Values estimated by a neural network for materials that may not exist (not calculations).

When SbSe3Si (space group R-3) is calculated with ML-r2SCAN+rVV10 shifted to the HSE06 gap, the onset of direct absorption at 1 per μm is 1.40 eV.
When F6GaPdRb (space group C2/m) is calculated with ML-r2SCAN shifted to the HSE06 gap, the onset of direct absorption at 1 per μm is 4.04 eV.